Surrogate-model predictions

formula, functional, remark, interface separation energy [J/m2]
P-62m TaN(11-20) on Pm-3m HfRu(100), ML-estimated r2SCAN+rVV10, -, 4.6
rhombohedral CaCN2(01-12) with a FeB-type ZrGe(010) overlayer, ML-estimated r2SCAN+rVV10, this method failed a lab check: work of separation, 1.4